Formula & Symmetry & System & Functional & Remark & Result \\
\hline
ScKOTe (010) surface & No. 9 & - & ML-r2SCAN+rVV10 & - & surface energy per unit area 0.50 J m-2 \\
cubic SrO(100)/orthorhombic SrGa2Te4(010) & - & - & ML-r2SCAN+rVV10 & this method failed a lab check & work of separation 0.51 J m-2 \\
GaInRh3 & No. 71 & - & ML-HSE06 & - & predicted bandgap energy 0.00 eV \\
Pca21 HfO2(210) on R-3 BaSnF6(01-12) & - & - & ML-r2SCAN+rVV10 with HSE06 band edges & - & valence-band edge of HfO2 above that of BaSnF6 3.34 eV \\
Na3HgFe2P3O12 & No. 167 & - & ML-r2SCAN+U, with HSE06's ε∞ & - & ε_s 11.9 \\
Cu2NiSnS4 (CNTS) & No. 121 & - & ML-r2SCAN & without LO-TO splitting & highest-frequency Γ mode without LO–TO splitting 344 1/cm \\
Pt8CrO32S7 & No. 81 & - & ML-r2SCAN & - & bulk modulus B_0 43.6 GPa \\
Al0.375Ga0.625As0.0625P0.9375/AlP heterojunction, coherently strained to (001)-oriented GaP & - & - & ML-HSE06 + spin-orbit coupling & this method failed a lab check & valence-band edge of Al0.375Ga0.625As0.0625P0.9375 above that of AlP 0.44 eV \\
tetragonal Sn(110) on cubic SiGe(110) & - & - & ML-r2SCAN+rVV10 with HSE06 band edges & this method failed a lab check & Schottky barrier height for electrons 0.84 eV \\
La2(SO4)3 (lanthanum(III) sulfate) & No. 15 & interchange of one La atom and one S atom, charge: 0 & ML-r2SCAN & - & formation energy of a close antisite pair 6.01 eV \\
WSi2(001) (molybdenum disilicide type)/Cr(110) interface & - & - & ML-r2SCAN+rVV10 & this method failed a lab check & work of separation 4.22 J m-2 \\
Cs4Hf2Sn6P10O43 & Fddd & - & ML-r2SCAN & - & shear modulus 46.7 GPa \\
Cu3NbSe2Te2 & Cmm2 & W on Nb's site & ML-HSE06 & further charges may be stable & ε(+/0) − E_v 1.13 eV \\
TiHfTe & No. 129 & neutral Ti vacancy defect (VTi), titanium-rich environment & ML-r2SCAN & - & ΔE_f 1.71 eV \\
PaKSb2 & No. 166 & - & ML-r2SCAN & - & hole eff. mass 1.73 m_e \\
BaO(110) (rock salt type)/Cu3Au(111) interface & - & - & ML-r2SCAN+rVV10 & this method failed a lab check & work of separation 1.06 J m-2 \\
RuBiLaO5 (-111) surface & No. 2 & from the bulk band edges & ML-HSE06 & - & E_vac − E_VBM 5.29 eV \\
In0.1875Al0.6875Ga0.125As/MgS on Si(001) & - & - & ML-HSE06 + spin-orbit coupling & this method failed a lab check & conduction-band edge of MgS above that of In0.1875Al0.6875Ga0.125As 0.20 eV \\
Au5Pd12Mn & No. 12 & - & ML-r2SCAN & - & electrical resistivity at 300 K 11.9 μΩ·cm \\
Cu6BaP2 & No. 123 & - & ML-r2SCAN & without LO-TO splitting & highest-frequency Γ mode without LO–TO splitting 314 1/cm \\
non-crystalline (In2O3)0.429(ZnO)0.443(SnO2)0.129 & - & - & ML-r2SCAN & a learned potential made the glass & static relative permittivity ε_r 15.4 \\
HfSc6O7 & No. 139 & - & ML-r2SCAN & - & electrical resistivity at 300 K 41.2 μΩ·cm \\
PbSn0.5Ti0.5O3/LaScO3 heterojunction, coherently strained to (001)-oriented KNbO3 & - & - & an ML model of a dielectric-dependent hybrid + spin-orbit coupling & this method failed a lab check & conduction-band edge of LaScO3 above that of PbSn0.5Ti0.5O3 2.27 eV \\
NbIr3Ca4S12 & No. 166 & - & ML-r2SCAN & - & bulk modulus B_0 73 GPa \\